| formula | symmetry | case | method | remark | result |
|---|---|---|---|---|---|
| BaZn2P2 (barium zinc phosphide) | I4/mmm | - | ML-r2SCAN | without LO-TO splitting | maximum zone-center phonon frequency (no LO-TO splitting) 298 cm^-1 |
| Y6ScBiTe3Se9 | P-3m1 | - | ML-r2SCAN | - | r2SCAN-BTE orientationally averaged lattice thermal conductivity at room temperature in the isotopically pure limit 2.46 W m⁻¹ K⁻¹ |
| Zr4Rh5 | I4/mmm | (100) surface | ML-r2SCAN | - | surface energy γ 2.00 J/m2 |
| LaScOSe2 | Aem2 | - | ML-HSE06 | - | predicted VBM–CBM gap 1.87 eV |
| a-(Ta2O5)0.45(Al2O3)0.43(Nb2O5)0.12 | - | - | ML-r2SCAN+rVV10 | a learned potential made the glass | mass density ρm 5.76 g/cm³ |
| orthorhombic ZnAs(001) surface | - | - | ML-r2SCAN | - | surface energy γ 0.51 J/m2 |
| BaSr2Tm6O12 (barium strontium thulium oxide) | C2/m | - | ML-r2SCANh | - | high-frequency dielectric constant 3.69 |
| amorphous Sn35In34Ga31 oxide | - | - | ML-r2SCAN+rVV10 | a learned potential made the glass | per-atom formation energy -1.83 eV per atom |
| amorphous Ba24Ge12Sb11Se53 | - | - | ML-r2SCAN | a learned potential made the glass | low-frequency dielectric constant 17.1 |
| NbAlO4 | I41/amd | - | ML-r2SCAN | - | mean linear CTE at room temperature 3.8 ppm/°C |
| rhombohedral RbNdO2(0001) on orthorhombic Sb2S3(100) | - | - | ML-r2SCAN+rVV10 with HSE06 band edges | 4f levels left out | valence band offset Ev(RbNdO2) − Ev(Sb2S3) 0.96 eV |
| a-TiO2–SiO2 (57 mol% TiO2, 43 mol% SiO2) | - | - | an ML model of a learned potential | - | ρ_mass 3.12 g/cm³ |
| AlAs1−xPx (x = 0.25)/In0.25Ga0.75As0.625P0.375 heterostructure grown on AlAs0.375Sb0.625(001) | - | - | ML-HSE06 + spin-orbit coupling | this method failed a lab check | conduction band offset Ec(In0.25Ga0.75As0.625P0.375) − Ec(AlAs0.75P0.25) -0.25 eV |
| diamond-type C(111) with a V(110) overlayer | - | - | ML-r2SCAN+rVV10 | this method failed a lab check | interface separation energy 3.36 J/m2 |
| a-Ti10Ge15As60S15 (at.%) | - | - | ML-HSE06 | a learned potential made the glass | predicted bandgap without tail states 1.80 eV |
| a-Ag30Ge32Te38 (at.%) | - | - | ML-r2SCAN+rVV10 | a learned potential made the glass | modulus of elasticity 38.5 GPa |